Estimates from a network trained on simulations for possibly hypothetical materials

At the ML-r2SCAN+rVV10 level, the Ga(010)/Al-ended LiAlO2(101) interface (remark: this method failed a lab check) shows a work of separation of 1.2 J/m^2.